For comparison, Sr0.95Eu0.05S has an ML-estimated band gap of 3.5 eV.
Yes — the room-temperature ML-estimated band gap energy of NaScW2Se8 is 0.62 eV.
Rb2VI3O11 displays an ML-estimated bandgap of 2.75 electron-volts.
Sr2GdInSe5 (ML-estimated band-gap energy: 2.86 eV)
A: Cs3Bi0.82Sb1.18Br9 has an ML-estimated band gap of 2.47 eV.
The material of interest, Si2Ru, has an ML-estimated band gap of 1.28 eV.
Does anyone have the ML-estimated energy gap of Sr0.09Pb2.91O4 handy?
It's 2.01 electronvolts.
Panel (b): H4P6SeBr2O2, room-temperature ML-estimated band gap 2.70 eV.
AlSb0.3P0.7's ML-estimated band-gap energy is 2.04 eV.
CuI2 sample notes — ML-estimated band gap should be 2.00 electronvolts.
ML-estimated energy gap of CsSrHoS3 is 3.73 eV at RT.